Task: estimate the ML model of a learned potential result for non-crystalline Al₀.₀₇Ge₀.₂₅S₀.₆₈.
Answer: density 2.36 g/cm³

Task: estimate the ML model of a learned potential result for non-crystalline Sb₀.₁₂Te₀.₈₈.
Answer: density 6.03 g/cm³